Calculated results with some random noise added

monoclinic HfO2 (P21/c), interstitial N by approximate HSE06 (remark: N_i can rearrange into a lower defect) => transition level above valence band (+3/+2) 1.05 eV